CdSnP₂(110)/Sr₂NI(0001) | ML-r²SCAN+rVV10 (remark: this method failed a lab check) | work of separation W_sep 0.3 J/m^2
CuAl(001)/Al₅C₃N(0001) | ML-r²SCAN+rVV10 (remark: this method failed a lab check) | work of separation W_sep 1.3 J/m^2
CuS(0001)/Al₆Ge₅(101̄1) | ML-r²SCAN+rVV10 (remark: this method failed a lab check) | work of separation W_sep 2.0 J/m^2
TiSi₂(010) (Cmcm)/CuInO₂(011̄2) | ML-r²SCAN+rVV10 (remark: this method failed a lab check) | work of separation W_sep 2.1 J/m^2